Formula	Space group	Theory	Phonon free energy at 200 K [meV atom⁻¹]
Cs2KAu(CN)6	P2_1/c	ML-DFT (r2SCAN)	60.1